These calculated values have been blurred a little, so none is exact

compound  case  theory  remark  result
Hf0.5Zr0.5O2 in hafnia's polar orthorhombic form, with Hf and Zr in alternate (001) planes  first-neighbour pair formed by the Ga-on-Hf substitution and a single O vacancy  approximate HSE06  -  +2/+1 charge-state transition energy above the VBM 0.18 eV
zircon-type ZrSiO4  N substituting for O next to Y on the Zr site  approximate HSE06  N_O–Y_Zr(+4) may not be converged; the host may rearrange around N_O–Y_Zr(+1); the host may rearrange around N_O–Y_Zr(+4)  E(+4/+1) − E_VBM 1.78 eV
zinc-blende GaP  Zn_Ga substitutional defect paired with Zn occupying one Ga site at nearest-neighbour distance  approximate HSE06  -  -1/-2 level relative to the VBM 0.76 eV
4H-SiC  complex of Mg replacing a Si atom and substitutional Mg on the Si sublattice  approximate HSE06  Mg_Si–Mg_Si can rearrange into a lower defect  position of the -2/-3 level above the VBM 1.71 eV